The numbers that follow are not calculations or measurements: all are machine-learned estimates of what the specified method would give. Some random noise has been added.

Next is SiO2(101) (α-cristobalite structure) covered first with 6.5 atoms of O per square nanometre and then with Pt(001) (remark: this method failed a lab check: a work of adhesion's change between two substrates), where ML-r2SCAN+rVV10 puts the work of separation (relaxed separated slabs minus the joined interface, per unit area, with the impurity on its preferred side) at 0.5 J/m².
With the ML-r2SCAN functional, the relaxed adhesion energy (work per area to split the interface, minimized over which surface keeps the impurity) for the interface between Pt(111) and TiO2(110) (rutile structure) containing 9.1e14 atoms/cm² of O (remark: not checked against measurements) works out to about 0.1 J/m2.
We consider the TiN(001)/corundum-type Al2O3(0001) interface with 0.12 ML of Mn (remark: not checked against measurements), for which the ML-r2SCAN work of separation after relaxation is 1.3 J/m².
For K(110) on Ti-ended 211 MAX-type Ti2AlN(0001) with Cl at 7.8 atoms per nm² between them (remark: not checked against measurements), the ML-r2SCAN relaxed film-substrate work of separation is 0.2 J/m².
If ML-r2SCAN is used for the Au(001)/NiSi(011) (MnP structure) interface after the addition of 6.0 F atoms per square nanometre (remark: not checked against measurements), the resulting work of separation (relaxed, with the impurity staying on whichever surface gives the lower energy) is 0.4 J/m2.
